# Learned estimates of DFT results for materials that may not exist (not simulated directly)

With ML-r2SCAN, we obtain for La4Pd3Ge (100) (Pmm2) a r2SCAN-calculated oxygen adsorption energy ΔE_O of -2.76 eV.
Calculations on amorphous B41N30H29 (density 1.967 g/cm³) with ML-r2SCAN+rVV10 (remark: a learned potential made the glass) yield an E of 146 GPa.